Rough figures, taken from calculations and perturbed at random

silicon, N_Si-O_i complex
functional: approximate HSE06
energy of the 0/-1 transition above the valence band top: 0.95 eV

monoclinic ZrO2, first-neighbour pair formed by the H_i defect and F occupying one O site
functional: approximate HSE06
stabilization energy of the pair in F_O(+1) + H_i(-1) → F_O–H_i(0): 0.43 eV

zinc-blende AlAs, As vacancy beside an O atom occupying an As site
functional: approximate HSE06
remark: the host may rearrange around O_As–v_As(-1); O_As–v_As can rearrange into a lower defect
binding energy (positive if they attract) (O_As(0) + v_As(-1) → O_As–v_As(-1)): 1.14 eV

polar orthorhombic HfO2, nearest-neighbour configuration of substitutional N on the O site and Ta substituting for Hf
functional: approximate HSE06
binding energy (positive if they attract) (between neutral defects): 3.19 eV